Surrogate-model predictions

1. zinc-blende InP, nearest-neighbor pair of a K_i interstitial and a Zr atom occupying an In site: ML-HSE06 binding energy (positive if they attract) (Fermi level at mid-gap) -0.29 eV
2. monoclinic ZrO2, nearest-neighbour configuration of Re occupying one Zr site and Re occupying one Zr site: ML-estimated HSE06 binding energy (positive if they attract) (Re_Zr(+1) + Re_Zr(+1) → Re_Zr–Re_Zr(+2)) 0.16 eV
3. rutile TiO2 in P42/mnm, interstitial Cr next to interstitial Li: ML-estimated HSE06 binding energy of the neutral pair 0.17 eV
4. rutile GeO2, Be_Ge-Y_Ge complex: estimated HSE06 charge-neutral pair binding energy 1.73 eV
5. wurtzite ZnO, C in place of one O atom paired with a N interstitial: ML-estimated HSE06 charge-conserving binding energy for C_O(+2) + N_i(+2) → C_O–N_i(+4) 3.25 eV
6. silicon, B on Si's site next to S on Si's site: ML-predicted HSE06 binding energy when E_F lies at the conduction band's bottom 0.26 eV
7. alpha-GaN, Ta on Ga's site next to interstitial H: surrogate HSE06 energy gain upon Ta_Ga(+2) + H_i(+1) → Ta_Ga–H_i(+3) -0.74 eV
8. MgO in Fm-3m, Ni at an interstitial site immediately neighbouring a vacancy left by a missing Mg atom: ML-HSE06 binding energy for all-neutral constituents 7.87 eV
9. wurtzite AlN in P63mc, Li_Al-Ta_Al complex: surrogate HSE06 stabilization energy of the pair in Li_Al(-2) + Ta_Al(+1) → Li_Al–Ta_Al(-1) 1.38 eV
10. 2H-WS2 in P63/mmc, nearest-neighbour configuration of the Ga_W substitutional defect and O substituting for S: ML-estimated HSE06 binding energy (positive if they attract) (between neutral defects) 0.29 eV
11. fluorite CaF2, complex of manganese replacing a calcium atom and interstitial nitrogen: ML-predicted HSE06 fixed-charge binding energy for Mn_Ca(+1) + N_i(+1) → Mn_Ca–N_i(+2) 0.59 eV
12. HfSiO4 in I41/amd, Mn interstitial directly beside one Mo atom in place of a host Hf atom: ML-estimated HSE06 binding energy associated with Mo_Hf(0) + Mn_i(+1) → Mo_Hf–Mn_i(+1) 1.13 eV